Estimated by a model fitted to DFT

ML-DFT-HSE06 predicts that a vacancy on the O sublattice complexed with Sr at the Al position in theta-Al2O3 has an association energy (positive if bound) for neutral pair from neutral constituents of 3.96 eV.
estimated DFT-HSE06 gives F at the S position complexed with Cu at the Mo position in 2H-MoS2 an association energy (positive if bound) for (Cu_{Mo}–F_{S})′′ formed from Cu_{Mo}′′ + F_{S}^× of 1.61 eV.
ML-predicted DFT-HSE06 gives P at the Hf position complexed with Na at the Hf position in m-HfO2 an association energy (positive if bound) for (Na_{Hf}–P_{Hf})^• formed from Na_{Hf}^× + P_{Hf}^• of 1.19 eV.
ML-DFT-HSE06 gives a vacancy on the Ga sublattice complexed with Sc at the Ga position in InGaZnO4 [P2/m, monoclinic] (ordered alloy) an association energy (positive if bound) for (Sc_{Ga}–V_{Ga})^× formed from Sc_{Ga}^× + V_{Ga}^× of 0.22 eV.
ML-predicted DFT-HSE06 predicts that the vanadium interstitial complexed with Sn at the C position in 4H-SiC [P6_3mc, hexagonal] has an association energy (positive if bound) for (Sn_{C}–vanadium_{i})′ formed from Sn_{C}^× + vanadium_{i}′ of 0.57 eV.
ML-DFT-HSE06 gives the Co interstitial complexed with a Sn substitutional in Ge an association energy (positive if bound) for neutral pair from neutral constituents of -0.02 eV.
ML-estimated DFT-HSE06 predicts that the Cr interstitial complexed with Be at the Ti position in anatase (TiO2) has an association energy (positive if bound) for (Be_{Ti}–Cr_{i})^•• formed from Be_{Ti}′′ + Cr_{i}^•••• of 2.37 eV.
ML-predicted DFT-HSE06 predicts that Zn at the Ga position complexed with As at the Ga position in monoclinic Ga2O3 has an association energy (positive if bound) for neutral pair from neutral constituents of 2.4 eV.
estimated DFT-HSE06 gives the Be interstitial complexed with I at the N position in GaN an association energy (positive if bound) for E_F at the CBM of 0.59 eV.
surrogate DFT-HSE06 gives F on O's site next to Fe on Ge's site in rutile GeO2 [P42/mnm] an association energy (positive if bound) for (F_{O}–Fe_{Ge})^• formed from F_{O}^• + Fe_{Ge}^× of 0.28 eV.
estimated DFT-HSE06 predicts that Cl on O's site next to Sn on Zr's site in monoclinic ZrO2 [P21/c] has an association energy (positive if bound) for (Cl_{O}–Sn_{Zr})^•••• formed from Cl_{O}^••• + Sn_{Zr}^• of -0.03 eV.
ML-estimated DFT-HSE06 gives the F interstitial complexed with the Cu interstitial in MgO an association energy (positive if bound) for (Cu_{i}–F_{i})^• formed from Cu_{i}^•• + F_{i}′ of 1.25 eV.